ML-DFT (r2SCAN) predicts that the (101̄4) surface of RbBiS₂ [#166] has an ionization potential of 4.55 eV.
ML-r²SCAN+rVV10 predicts that the (010) surface of KRbSc2Nb4O14 [Imma] has an ionization potential of 5.61 eV.
ML-r²SCAN+U predicts that the (110) surface of Mn2As2S7 [C2/m] has an ionization potential of 5.77 eV.
ML-r²SCAN+rVV10 gives the (010) surface of LiCdInS₃ [#9] an ionization potential of 6.47 eV.
ML-DFT (r2SCAN) gives the (100) surface of Rb2HgSnTe4 [I-42m] an ionization potential of 5.45 eV.
ML-r²SCAN+U gives the (101) surface of Mn₂SbAsO₇ [#92] an ionization potential of 5.92 eV.
ML-r²SCAN+rVV10 predicts that the (110) surface of ZnAl2SeN4 [Pmn21] has an ionization potential of 5.85 eV.
ML-DFT (r2SCAN) gives the (110) surface of MgNiGe₂O₆ [#15] an ionization potential of 6.76 eV.
ML-DFT (r2SCAN) predicts that the (11-24) surface of LaGaSO6 [P-6c2] has an ionization potential of 6.83 eV.
ML-r²SCAN+rVV10 predicts that the (112) surface of CsBe₄As₃ [#123] has an ionization potential of 3.84 eV.
ML-DFT (r2SCAN) gives the (100) surface of Sc4ZnCd7O18 [Cmc21] an ionization potential of 5.45 eV.
ML-r²SCAN+rVV10 gives the (101̄0) surface of sodium orthovanadate [#173] an ionization potential of 5.11 eV.